Neural-network predictions (not simulated directly):

[ML-r2SCAN+U] Ca₂CoSnO₆ (P4/mmm): D(EF) = 0.083 per eV per atom
[ML-r2SCAN+rVV10] HfB₁₂(100) [Fm3̄m] on top of ZrO₂(110) [Pca2₁]: interface dipole Δ = 1.84 eV
[ML-r2SCAN+rVV10] a-Al₂₇.₁Si₁₀.₁Hf₅.₁O₃₁.₂N₂₆.₆ (remark: a learned potential made the glass): mean cation coordination number = 4.43
[ML-GW (G0W0 from r2SCAN)] CuCd₂MgO₄ (Pmn2₁): estimated minimum direct band gap with spin-orbit coupling = 1.43 eV